According to ML-DFT (r2SCAN), Ag1 Ca2 Pd3 Sn4 (P-4m2) has a Poisson ratio of 0.40.